Within ML-r²SCAN, the (100) surface plane of monoclinic KRuO2(SO4)·H2O [P21/c] is found to have a VBM depth below vacuum of 5.63 eV. triclinic Sc(NH3)Cl3 [P-1] was studied in ML-r2SCAN and r2SCAN+rVV10, where its high-frequency dielectric constant equals 2.93. a RhSb/SiO2 stack was studied in ML-r²SCAN (remark: a learned potential made the glass; this method failed a lab check), where its effective work function equals 4.56 eV. Within ML-HSE06 on a learned potential's paths, magnesium vacancy (V(Mg)) diffusion in triclinic MgGe2O5 [P-1] (ion charge: 2, path: the easiest) is found to have an E_m of 2.65 eV. Within ML-r²SCAN, Te2SeO7 [Pmn21] is found to have a compression modulus of 30.2 GPa. Within ML-r²SCAN, CoPd6Cu [R-3m] is found to have a modulus of rigidity (G) of 56 GPa. Within an ML model of the study of adsorption in HSE06+D4 (starting from r2SCAN's structures), the (310) surface of FeNi4 [I4/m] is found to have a ΔE_ads of H (HSE06-D4) of -0.78 eV. Within ML-r2SCAN+rVV10 with HSE06 band edges, the Co2FeAl(110)/LiCl(100) contact (remark: this method failed a lab check) is found to have a Schottky barrier height for electrons of 3.87 eV.